Task: estimate the ML-DFT-r2SCAN result for Fe9In2Sn (#119).
Answer: spin polarisation of current 79 %

Task: estimate the ML-DFT-r2SCAN result for NdCo2Ga (#51) (remark: 4f moments left out).
Answer: spin polarisation of current 43 %

Q: What does ML-DFT-r2SCAN give for Sr2LuNiO6 (#14)?
A: The spin polarisation of current is 97 %.

Task: estimate the ML-DFT-r2SCAN result for La2EuIrO6 (#148).
Answer: spin polarisation of current 100 %

Q: What does ML-DFT-r2SCAN give for Sc2Ru3Ga (#194)?
A: The spin polarisation of current is 2 %.

Q: What does ML-r2SCAN+U give for Ni5Ti(PO4)6 (#146)?
A: The spin polarisation of current is 86 %.

Q: What does ML-DFT-r2SCAN give for Y2FeRhSi2 (P-4m2)?
A: The spin polarisation of current is 17 %.

Q: What does ML-DFT-r2SCAN give for Pd3Cr8SnS16 (#5)?
A: The spin polarisation of current is 50 %.

Q: What does ML-r2SCAN+rVV10 give for CdIrCl6 (#165)?
A: The spin polarisation of current is -99 %.

Task: estimate the ML-DFT-r2SCAN result for Al3V8ZnGa24Pd8 (#166).
Answer: spin polarisation of current -8 %

Q: What does ML-DFT-r2SCAN give for Rh2NiPt6 (#69)?
A: The spin polarisation of current is 4 %.

Q: What does ML-DFT-r2SCAN give for Fe2LiPt6 (#147)?
A: The spin polarisation of current is 49 %.

Task: estimate the ML-DFT-r2SCAN result for MgCoRhSn (#216).
Answer: spin polarisation of current 33 %

Task: estimate the ML-DFT-r2SCAN result for ONi14P (P4/mmm).
Answer: spin polarisation of current 36 %

Task: estimate the ML-DFT-r2SCAN result for VCrCo4Si2 (#166).
Answer: spin polarisation of current 99 %

Q: What does ML-DFT-r2SCAN give for Fe2RuPt5 (#55)?
A: The spin polarisation of current is 26 %.